# Estimates from a network trained on simulations (not simulated directly)

ML-r2SCAN on a learned potential's paths predicts that O migration by the vacancy mechanism in TiZrO4 (space group P-1) (charge: -2, path: the easiest) has a migration energy ΔE$_m$ of 0.71 eV. ML-r²SCAN predicts that Zr$_2$In intermetallic (space group I4/mmm) has a plasma frequency ω$_p$ of 4.03 eV.